Al4Fe3Si (#123), neutral point defect v_Si, silicon-rich environment / ML-DFT (r2SCAN) / formation energy 0.69 eV
As4O18SnZr3 (#1), neutral point defect v_O, oxygen-rich environment / ML-DFT (r2SCAN) / formation energy 2.09 eV
AuS3ScSn (#63), neutral point defect v_S, sulfur-rich environment / ML-DFT (r2SCAN) / formation energy 1.79 eV
Ga6La4Nb12O45 (#2), neutral point defect v_Nb, niobium-rich environment / ML-DFT (r2SCAN) / formation energy 14.20 eV
AgMg3 (#63), neutral point defect v_Mg, magnesium-rich environment / ML-DFT-PBEsol / formation energy 0.93 eV
Be2Sn2Sb3P (C2), neutral Sb vacancy, Sb-rich / ML-r²SCAN+rVV10 / formation energy 2.02 eV
CsSbTeO6 (P312), neutral O vacancy, O-rich / ML-hybrid DFT (HSE06) / formation energy 2.55 eV
GeHfOs (#189), neutral point defect v_Hf, hafnium-rich environment / ML-DFT (r2SCAN) / formation energy 3.24 eV
Cu8HfS12Zr3 (#194), neutral point defect v_S, sulfur-rich environment / ML-r²SCAN+rVV10 / formation energy 3.24 eV
Bi3Li5 (#62), neutral point defect v_Li, lithium-rich environment / ML-DFT (r2SCAN) / formation energy 1.21 eV
Ca2CoO6Pt (#2), neutral point defect v_Pt, platinum-rich environment / ML-r²SCAN+U / formation energy 5.34 eV
SrAu2Ge2 (P4/nmm), neutral Ge vacancy, Ge-rich / ML-DFT (r2SCAN) / formation energy 0.58 eV
BaGaS6V (#3), neutral point defect Va_S, sulfur-rich environment / ML-r²SCAN+rVV10 / formation energy 0.29 eV
FeSb2Se4 (#12), neutral point defect v_Sb, antimony-rich environment / ML-DFT (r2SCAN) / formation energy 0.74 eV
C3LaTi2V2 (#194), neutral point defect Va_C, carbon-rich environment / ML-DFT (r2SCAN) / formation energy 2.42 eV
CP2V4 (#189), neutral point defect Va_V, vanadium-rich environment / ML-DFT (r2SCAN) / formation energy 2.37 eV
F12LaY3 (#15), neutral point defect v_Y, yttrium-rich environment / ML-r²SCAN+U / formation energy 16.49 eV
CaS12Sn4Sr3 (#167), neutral point defect v_S, sulfur-rich environment / ML-DFT (r2SCAN) / formation energy 1.65 eV
Ge2P2PtSi (#138), neutral point defect v_Si, silicon-rich environment / ML-DFT (r2SCAN) / formation energy 1.95 eV
ordered HfMg2.5Zn2.5 (#65), neutral point defect v_Zn, zinc-rich environment / ML-DFT (r2SCAN) / formation energy 1.00 eV
ZrAs (P63/mmc), neutral As vacancy, As-rich / ML-DFT (r2SCAN) / formation energy 4.12 eV
CdS (P63mc), neutral Cd vacancy, Cd-rich / ML-r²SCAN+rVV10 / formation energy 4.41 eV
AgO2Pr (#166), neutral point defect v_O, oxygen-rich environment / ML-DFT (r2SCAN) / formation energy 4.42 eV
Gd2HgS4 (I-42d), neutral S vacancy, S-rich / ML-DFT (r2SCAN) / formation energy 1.77 eV